formula & symmetry & case & method & E_form [eV] \\
\hline
Li6Zn13O16 & P3_121 & neutral point defect V_O, O-rich & ML-r2SCAN & 4.0 \\
LaW2As5 & P21 & neutral W vacancy, W-rich & ML-r²SCAN+rVV10 & 2.4 \\